# Learned estimates of DFT results for known or invented materials

InSbTe [Pm] | ML-r²SCAN and r²SCAN+rVV10 | static ε_r: 11
monoclinic NaTi2O3N2H3 [#11] | ML-r²SCAN | static ε_r: 20
monoclinic Ga7BiO12 [#15] | ML-HSE | static ε_r: 20
cubic Sr3ZrAg4P2O13 [#220] | ML-r²SCANh | static ε_r: 15
orthorhombic FeTe2O5 [#33] | ML-r²SCAN+U and HSE06 | static ε_r: 15
monoclinic KMn(CO3)Ni [#9] | ML-r²SCAN+U and HSE06 | static ε_r: 7
FrMgFeF6 [Imma] | ML-r²SCAN+U and HSE06 | static ε_r: 8
HoAlF6 [Fm-3m] | ML-r²SCAN0 | static ε_r: 5.1
monoclinic Ba3Cr2TeO9 [#8] | ML-r²SCAN+U and HSE06 | static ε_r: 18
triclinic Tl3MoNF5 [#1] | ML-PBEsol+U | static ε_r: 19
monoclinic CaPd2F8 [#12] | ML-r²SCAN and HSE06 | static ε_r: 5.8
tetragonal Be2Si2C3 [#119] | ML-r²SCAN | static ε_r: 12
triclinic Li3ScV13O15F28 [#1] | ML-r²SCAN+U and HSE06 | static ε_r: 10
hexagonal Y3MnGaSe7 [#173] | ML-r²SCAN and HSE06 | static ε_r: 17
Ac2RhCl2O3F [P-1] | ML-r²SCAN | static ε_r: 13
Ra2La3Pd5F33 [R-3] | ML-r²SCAN | static ε_r: 8
tetragonal CaAl2SnAs4 [#121] | ML-r²SCAN and r²SCAN+rVV10 | static ε_r: 13
Tl4Cu6O5 [P31c] | ML-r²SCAN+U and HSE06 | static ε_r: 13
CdP2O6 [R3] | ML-r²SCANh | static ε_r: 5.8
monoclinic NdSiGaO5 [#14] | ML-r²SCAN | static ε_r: 11
rhombohedral Ba3Cr2WO9 [#146] | ML-r²SCAN | static ε_r: 20
LaAlWO6 [P312] | ML-r²SCAN | static ε_r: 27
MgScAsF2 [P21/c] | ML-r²SCAN | static ε_r: 18
Bi2GeO5 [Cmc21] | ML-r²SCAN | static ε_r: 34
monoclinic C8H4Cu2IN5 [#15] | ML-r²SCAN | static ε_r: 5.2
tetragonal RbAlBr4 [#123] | ML-r²SCAN | static ε_r: 5.5
Ag2Se3 [Cmc21] | ML-r²SCAN and r²SCAN+rVV10 | static ε_r: 13
monoclinic La2GaScO6 [#12] | ML-r²SCAN | static ε_r: 30
Ba4MgAl2Si3O14 [P1] | ML-r²SCAN | static ε_r: 9
triclinic C6H12CaO12S2 [#2] | ML-r²SCAN | static ε_r: 5.0
monoclinic Lu2Mo4O15 [#14] | ML-r²SCAN+U and HSE06 | static ε_r: 9
Ba3TaP3O [Pnma] | ML-r²SCAN and r²SCAN+rVV10 | static ε_r: 13